Surrogate-model predictions

Q: What does surrogate r2SCAN+rVV10 give for a trigonal HfTe<sub>2</sub>(0001)/hexagonal InN(10-10) junction (remark: this method failed a lab check: work of separation)?
A: The ideal work of separation is 0.53 J m-2.

Task: estimate the surrogate r2SCAN+rVV10 result for a cubic RuAl(110)/hexagonal Cr<sub>2</sub>AlC(0001) junction.
Answer: ideal work of separation 5.54 J m-2

Task: estimate the surrogate r2SCAN+rVV10 result for Pm-3m Pd3Sn(100) on P6/mmm YCo5(10-10).
Answer: ideal work of separation 3.53 J m-2

Task: estimate the surrogate r2SCAN+rVV10 result for an anti-ThCr2Si2-type Gd<sub>2</sub>BiO<sub>2</sub>(001)/cubic BaZrO<sub>3</sub>(100) junction (remark: this method failed a lab check: work of separation).
Answer: ideal work of separation 1.98 J m-2

Q: What does surrogate r2SCAN+rVV10 give for Pm-3m BaZrO3(100) on Pca21 ZrO2(100)?
A: The ideal work of separation is 1.61 J m-2.

Task: estimate the surrogate r2SCAN+rVV10 result for Fm-3m Au(100) on P42/ncm AuI(001) (remark: this method failed a lab check: work of separation).
Answer: ideal work of separation 0.46 J m-2

Q: What does surrogate r2SCAN+rVV10 give for a trigonal TiSe<sub>2</sub>(0001)/L10 NbIr(101) junction?
A: The ideal work of separation is 1.66 J m-2.

Task: estimate the surrogate r2SCAN+rVV10 result for a cubic AcH<sub>2</sub>(111)/orthorhombic Sr<sub>2</sub>PdO<sub>3</sub>(001) junction (remark: this method failed a lab check: work of separation).
Answer: ideal work of separation 1.01 J m-2